compound  symmetry  method  result
orthorhombic Cu6Si5Bi6Pb3Au4Se12  Pca21  ML-DFT (r2SCAN)  largest longitudinal d 6.6 pC/N
Cs4K2Ti2O7  P21/c  ML-DFT (r2SCAN)  hole mass (along c) 13.1 m_e